Rough figures, taken from calculations and perturbed at random

Crystal	Symmetry	Case	Method	Remark	Result
MgO (magnesium monoxide)	-	fluorine dopant on an oxygen site complexed with a nitrogen dopant on an oxygen site (F<sub>O</sub>–N<sub>O</sub>)	approximate HSE06	-	(+/0) charge transition level below the CBM 4.67 eV
4H-carborundum	-	nitrogen dopant on a carbon site complexed with a scandium dopant on a silicon site (N<sub>C</sub>–Sc<sub>Si</sub>)	approximate HSE06	-	E<sub>b</sub> for E<sub>F</sub> at the VBM (positive = bound) 0.61 eV
β-trisilicon tetranitride	-	hafnium dopant on a silicon site complexed with an oxygen interstitial defect (Hf<sub>Si</sub>–O<sub>i</sub>)	approximate HSE06	-	(0/2−) charge transition level above the VBM 2.18 eV
alpha-quartz silicon(IV) oxide	-	boron dopant on a silicon site complexed with a carbon dopant on a silicon site (B<sub>Si</sub>–C<sub>Si</sub>)	approximate HSE06	the host may rearrange around B_Si–C_Si(+1)	(+/0) charge transition level above the VBM 0.19 eV
rhombohedral lanthanum aluminium oxide	-	sulfur interstitial migration, q = -2	approximate HSE06	-	three-dimensional migration energy 2.03 eV
HfZrO4	Pc	Al on Hf's site next to interstitial H, an ordered alloy	approximate HSE06	-	E<sub>b</sub> for E<sub>F</sub> at midgap (positive = bound) 0.91 eV
fluorite-type nickel disilicide	-	vacancy-assisted diffusion of substitutional copper on nickel sites	approximate r²SCAN	In r2SCAN the search met a form with two or more host atoms on other elements' sites, 2.9 eV under the path's top	three-dimensional migration energy 3.32 eV
GaN (gallium mononitride)	-	calcium dopant on a gallium site complexed with a phosphorus dopant on a nitrogen site (Ca<sub>Ga</sub>–P<sub>N</sub>)	approximate HSE06	Ca_Ga–P_N can rearrange into a lower defect	E<sub>b</sub> for Ca<sub>Ga</sub> (q = 0) + P<sub>N</sub> (q = 0) -> (Ca<sub>Ga</sub>–P<sub>N</sub>) (q = 0) (positive = bound) 0.66 eV
AlN (aluminium nitride)	-	beryllium dopant on an aluminum site complexed with a lithium dopant on an aluminum site (Be<sub>Al</sub>–Li<sub>Al</sub>)	approximate HSE06	-	(−/2−) charge transition level above the VBM 1.34 eV
alpha-aluminum(III) oxide	R-3c	lanthanum dopant on an aluminum site complexed with an yttrium dopant on an aluminum site (La<sub>Al</sub>–Y<sub>Al</sub>)	approximate HSE06	-	E<sub>b</sub> for La<sub>Al</sub> (q = +1) + Y<sub>Al</sub> (q = 0) -> (La<sub>Al</sub>–Y<sub>Al</sub>) (q = +1) (positive = bound) 0.39 eV
GaAs (gallium monoarsenide)	-	tin dopant on a gallium site complexed with a tellurium dopant on an arsenic site (Sn<sub>Ga</sub>–Te<sub>As</sub>)	approximate HSE06	-	E<sub>b</sub> for E<sub>F</sub> at the CBM (positive = bound) 0.07 eV
monoclinic hafnium(IV) oxide	-	scandium dopant on a hafnium site complexed with a scandium dopant on a hafnium site (Sc<sub>Hf</sub>–Sc<sub>Hf</sub>)	approximate HSE06	the host may rearrange around Sc_Hf–Sc_Hf(+2); the host may rearrange around Sc_Hf–Sc_Hf(+1)	(2+/+) charge transition level above the VBM 0.27 eV
monoclinic zirconium(IV) oxide	-	silicon dopant on a zirconium site complexed with a tantalum dopant on a zirconium site (Si<sub>Zr</sub>–Ta<sub>Zr</sub>)	approximate HSE06	-	(+/−) charge transition level below the CBM 0.68 eV
Ga2O3	C2/m	C migration by the vacancy mechanism, β-phase, on O's site, paired with a vacancy of O, charge 0	approximate r²SCAN	-	E<sub>m</sub> along [0 1 0] 2.75 eV
zinc-blende ZnS	-	vanadium interstitial migration, q = +2, unpaired electrons: 3	approximate r²SCAN	By the program's test, r2SCAN's top is a crossing of two electronic states, and not a smooth saddle	three-dimensional migration energy 1.86 eV
Si (elemental silicon)	-	carbon interstitial defect complexed with an oxygen interstitial defect (C<sub>i</sub>–O<sub>i</sub>)	approximate HSE06	-	E<sub>b</sub> for neutral pair from neutral constituents (positive = bound) 1.84 eV
2H-tungsten(IV) sulfide	-	nitrogen dopant on a sulfur site complexed with a tungsten-site vacancy (N<sub>S</sub>–V<sub>W</sub>)	approximate HSE06	-	E<sub>b</sub> for neutral pair from neutral constituents (positive = bound) 0.09 eV
GaSb (gallium(III) antimonide)	-	beryllium dopant on a gallium site complexed with a zinc dopant on a gallium site (Be<sub>Ga</sub>–Zn<sub>Ga</sub>)	approximate HSE06	-	E<sub>b</sub> for neutral pair from neutral constituents (positive = bound) -0.62 eV
BN (boron nitride)	F-43m	oxygen dopant on a nitrogen site complexed with a sulfur dopant on a nitrogen site (O<sub>N</sub>–S<sub>N</sub>)	approximate HSE06	-	E<sub>b</sub> for E<sub>F</sub> at the VBM (positive = bound) -0.41 eV
A-type lanthanum sesquioxide	-	fluorine dopant on an oxygen site complexed with an oxygen-site vacancy (F<sub>O</sub>–V<sub>O</sub>)	approximate HSE06	-	(2+/+) charge transition level below the CBM 1.9 eV
LiTaO3	R3c	Ni migration by the interstitial mechanism, rhombohedral, charge 0	approximate HSE06	-	migration energy barrier E<sub>m</sub> parallel to the (0 0 1) plane 0.46 eV
ZnO	P63mc	Sn migration by the interstitial mechanism, wurtzite, charge +4	approximate r²SCAN	r2SCAN's barrier changed by +0.32 eV from the smaller supercell to the larger, so it may not be converged in the cell's size; In r2SCAN another form that isn't compact lies up to 0.3 eV below the one that the barrier counts from	migration energy barrier E<sub>m</sub> parallel to the (0 0 1) plane 1.67 eV
zinc-blende CdTe	F-43m	In on Cd's site next to interstitial H	approximate HSE06	-	(2+/0) charge transition level above the VBM 0.6 eV
WC-type tantalum(III) nitride	-	vacancy-assisted diffusion of substitutional silver on tantalum sites	approximate r²SCAN	-	migration energy barrier E<sub>m</sub> parallel to the (0 0 1) plane 3.39 eV